{"formula": "Na₂CoF₄", "sg": "P2₁/c, #14", "xc": "ML-r2SCAN meta-GGA", "fractional change in magnetic moment per fractional change in volume": 0.0}
{"formula": "Co₂GeGa", "sg": "Cmcm, #63", "xc": "ML-r2SCAN meta-GGA", "fractional change in magnetic moment per fractional change in volume": 2.0}
{"formula": "Sc₄Mn₄Sn₂C₃", "sg": "P6̄2m, #189", "xc": "ML-r2SCAN meta-GGA", "fractional change in magnetic moment per fractional change in volume": 1.1}
{"formula": "GdPtZn", "sg": "P6̄2m, #189", "xc": "ML-r2SCAN meta-GGA", "fractional change in magnetic moment per fractional change in volume": 0.0}
{"formula": "Mn₃Pd", "sg": "P6₃/mmc, #194", "xc": "ML-r2SCAN meta-GGA", "fractional change in magnetic moment per fractional change in volume": 0.6}
{"formula": "Sr2CrTaO6", "sg": "Fm-3m", "xc": "ML-r2SCAN+U", "fractional change in magnetic moment per fractional change in volume": 0.2}
{"formula": "InRu₂O₆", "sg": "P3̄m1, #164", "xc": "ML-r2SCAN meta-GGA", "fractional change in magnetic moment per fractional change in volume": 0.6}
{"formula": "ZnNiF4", "sg": "P-1", "xc": "ML-r2SCAN+U", "fractional change in magnetic moment per fractional change in volume": 0.0}